Q: What does ML-r²SCAN give for ZrAu4Ni3 (#166)?
A: The volume is 15 Å³ per atom.

Task: estimate the ML-r²SCAN result for Ni3SiB (P21/m).
Answer: volume 9.9 Å³ per atom